Estimated by a model fitted to DFT

Fm-3m CeO2(110) on I-42d CaGeN2(110) by ML-r²SCAN+rVV10 -> work of separation (WoS) 1.79 J m-2
CoAl(110)/BaO-terminated cubic perovskite-structured BaZrO3(001) interface by ML-r²SCAN+rVV10 (remark: this method failed a lab check: a work of adhesion's change between two substrates) -> interfacial cleavage energy 0.83 J m-2
Sr2SnS4(010) grown on AlInAs2(100) [zincblende (110)] by ML-r²SCAN+rVV10 -> work of separation (WoS) 0.77 J m-2
HfTe3(001) grown on ZnV2O6(10-1) by ML-r²SCAN+rVV10 (remark: this method failed a lab check: work of separation) -> work of separation (WoS) 0.3 J m-2